Neither calculated nor measured, every value below is a machine-learned model's estimate of what the named method would find. Some random noise has been added.

Based on ML-predicted hybrid DFT (HSE06), the stepwise interstitial binding energy for the complex formed when the C interstitial joins a vacancy whose nearest neighbours include two Ga in germanium (remark: all defects neutral) is estimated at 5.1 eV.
As for interstitial gold paired with interstitial nickel in silicon (Si), the pairing energy (neutral pair from neutral constituents, > 0 is attractive) with ML-predicted hybrid DFT (HSE06) comes out at about 1.1 eV.
The ML-predicted hybrid DFT (HSE06) prediction for the neutral-interstitial binding energy of the Ru interstitial bound to the dopant-decorated vacancy P3V in diamond-cubic germanium is 4.1 eV.
[ML-predicted hybrid DFT (HSE06)] The pair binding energy (positive if bound) for neutral defects for the germanium-aluminum pair (Ge_Si–Al_Si) in diamond cubic elemental silicon is 0.15 eV.
Using ML-predicted hybrid DFT (HSE06), we find that the capture energy (drop in energy on adding one neutral interstitial to the neutral cluster) for the defect in diamond-cubic Ge (Fd-3m) made by adding the Fe interstitial to the vacancy-dopant cluster Al2V is about 2.6 eV.
In ML-predicted hybrid DFT (HSE06), the interstitial trapping energy (energy before capture minus energy after, neutral charge states throughout) associated with an interstitial Fe atom trapped by a vacancy whose nearest neighbours include one In in α-germanium is about 2.7 eV.
In ML-predicted hybrid DFT (HSE06), the attachment energy (one extra neutral interstitial joining a neutral cluster, positive if bound) associated with the defect in elemental silicon-I made by adding N at an interstitial site to the Ge3V complex is about 3.7 eV.
The total binding energy for the vacancy-centred B3SbV cluster in Si-I (remark: all defects neutral), according to ML-predicted hybrid DFT (HSE06), is 3.74 eV.
Evaluating the binding energy (positive if they attract) (between neutral defects) for Fe on Si's site next to Mg on Ge's site in zinc-blende SiGe (F-43m, an ordered alloy) with ML-predicted hybrid DFT (HSE06) gives 1.03 eV.
According to ML-predicted hybrid DFT (HSE06), the binding energy (positive if they attract) (between neutral defects) for Cuᵢ–Moᵢ in Si-I equals 0.9 eV.
Evaluating the pair binding energy (> 0 is attractive) for neutral defects for the Sb–Cl complex (Sb_{Si}–Cl_{i}) in Si-I with ML-predicted hybrid DFT (HSE06) gives 0.87 eV.
The ML-predicted hybrid DFT (HSE06) data give the pairing energy for neutral pair from neutral constituents (positive if bound) for Be on Si's site next to interstitial F in zinc-blende SiGe (F-43m, an ordered alloy) as about 1.7 eV.
ML-predicted hybrid DFT (HSE06) | a vacancy decorated with two Sb and one B on adjacent substitutional sites in diamond-cubic Ge (Fd-3m) | overall cluster binding energy (all species neutral, positive when more stable than the fully separated parts) | about 3.0 eV
Result for Hf on Ge's site next to interstitial Mn in zinc-blende SiGe (F-43m, an ordered alloy), ML-predicted hybrid DFT (HSE06) level, pairing energy (neutral defects, positive = bound): 1.86 eV.
According to ML-predicted hybrid DFT (HSE06), the total binding energy (energy released on assembling the neutral cluster from isolated neutral defects) for a vacancy whose nearest neighbours include two C and two Sb in diamond cubic Si (Fd-3m) equals about 4.47 eV.
Based on ML-predicted hybrid DFT (HSE06), the stepwise interstitial binding energy for an extra Pt atom between lattice sites bound to the dopant-decorated vacancy Be4V in α-Ge (remark: all defects neutral) is estimated at 3.61 eV.
